| compound | symmetry | functional | k-linear conduction-band spin-splitting coefficient [eV Å] |
|---|---|---|---|
| Rb3PbZn2F9 | P-3m1 | ML-r2SCAN + SOC | 0.0000 |
| K<sub>4</sub>Rb<sub>2</sub>TaI<sub>2</sub>F<sub>9</sub> | P1 | ML-r2SCAN + SOC | 0.1014 |
| YAgOSe | R-3m | ML-r2SCAN + SOC | 0.0000 |
| C13H8O3Se | C2/c | ML-r2SCAN + SOC | 0.0000 |
| Se<sub>12</sub>H<sub>9</sub>Br<sub>2</sub>NO<sub>2</sub>S | P-1 | ML-r2SCAN + SOC | 0.0000 |
| C<sub>13</sub>H<sub>15</sub>FN<sub>2</sub>O<sub>2</sub> | C2/c | ML-r2SCAN + SOC | 0.0000 |
| Ba<sub>2</sub>TaN<sub>3</sub> | P-1 | ML-r2SCAN + SOC | 0.0000 |
| Fr<sub>2</sub>SeCl<sub>6</sub> | Fm-3m | ML-r2SCAN + SOC | 0.0000 |
| C<sub>20</sub>H<sub>20</sub>Br<sub>2</sub>O<sub>8</sub> | P-1 | ML-r2SCAN + SOC | 0.0000 |
| Sr<sub>5</sub>Al<sub>3</sub>F<sub>19</sub> | I4/m | ML-r2SCAN + SOC | 0.0000 |
| KNa<sub>7</sub>Al<sub>4</sub>Co<sub>4</sub>O<sub>16</sub> | P-1 | ML-r2SCAN + SOC | 0.0000 |
| K<sub>3</sub>HPo | Pm-3m | ML-r2SCAN + SOC | 0.0000 |
| CaCeF<sub>6</sub> | Fm-3m | ML-r2SCAN + SOC | 0.0000 |
| CaAg2GeF8 | P2/m | ML-r2SCAN + SOC | 0.0000 |
| Tc<sub>3</sub>P<sub>28</sub>S<sub>3</sub>N<sub>4</sub>O<sub>28</sub> | P-1 | ML-r2SCAN + SOC | 0.0000 |
| Sc<sub>2</sub>Ge<sub>2</sub>O<sub>7</sub> | Fd-3m | ML-r2SCAN + SOC | 0.0000 |